| Formula | Space group | Functional | Estimated energy band gap [eV] |
|---|---|---|---|
| CaCuPdSe$_{3}$ | P2$_{1}$2$_{1}$2$_{1}$, no. 19 | ML-HSE06 hybrid DFT | 0.37 |
| Ga$_{4}$SbAs$_{3}$ | P$\bar{4}$3m, no. 215 | ML-HSE06 hybrid DFT | 0.76 |
| Y$_{3}$SBr$_{7}$ | P3m1, no. 156 | ML-HSE06 hybrid DFT | 4.32 |
| Zn$_{2}$GaTe$_{2}$Se | P$\bar{4}$2m, no. 111 | ML-HSE06 hybrid DFT | 0.00 |
| Ba11Ta6Te26 | P1 | ML-HSE06 hybrid DFT | 0.78 |
| HfZrSnO6 | P-1 | ML-HSE06 hybrid DFT | 4.86 |
| RbAlOSe | C2/c | ML-HSE06 hybrid DFT | 3.86 |
| MgP$_{2}$O$_{7}$ | P2$_{1}$/m, no. 11 | ML-HSE06 hybrid DFT | 4.75 |
| Hf$_{2}$Mn$_{3}$CrRuPt$_{7}$ | R$\bar{3}$m, no. 166 | ML-HSE06 hybrid DFT | 0.00 |
| Cs$_{2}$Li$_{2}$CeO$_{4}$ | R$\bar{3}$, no. 148 | ML-HSE06 hybrid DFT | 4.09 |
| YSb | I4/m, no. 87 | ML-HSE06 hybrid DFT | 0.00 |
| Pb2UO5 | C2/c | ML-DD-r²SCANH with spin-orbit coupling | 3.47 |
| ZrMo$_{7}$Se$_{16}$ | Cm, no. 8 | ML-HSE06 hybrid DFT | 0.71 |
| Zn$_{2}$Ge$_{2}$AsP$_{3}$ | C2, no. 5 | ML-DD-RSH-CAM with spin-orbit coupling | 1.76 |
| MgWMo$_{2}$N$_{6}$ | R3m, no. 160 | ML-DD-r²SCANH | 1.38 |
| Mg3HgO4 | Cmmm | ML-HSE06 hybrid DFT | 1.96 |
| SnClF | Pnma, no. 62 | ML-DD-r²SCANH with spin-orbit coupling | 4.96 |
| Cs$_{9}$K$_{3}$Sr$_{8}$Br$_{7}$Cl$_{21}$ | I4/mmm, no. 139 | ML-HSE06 hybrid DFT | 5.92 |
| In$_{3}$Ga$_{3}$As$_{2}$P$_{4}$ | I$\bar{4}$2d, no. 122 | ML-HSE06 hybrid DFT | 1.51 |
| Sr$_{6}$Zr$_{6}$Sc$_{3}$In$_{2}$Co$_{6}$N$_{19}$ | C2/c, no. 15 | ML-HSE06 hybrid DFT | 0.91 |
| Ru$_{2}$Os$_{3}$S | C2/m, no. 12 | ML-HSE06 hybrid DFT | 0.00 |
| In2Ga2PoSe3Br4 | P1 | ML-HSE06 hybrid DFT | 2.59 |
| Bi$_{2}$BO$_{4}$F | C2/m, no. 12 | ML-HSE06 hybrid DFT | 4.16 |
| Cs2BeF4 | Pnma | ML-HSE06 hybrid DFT | 9.22 |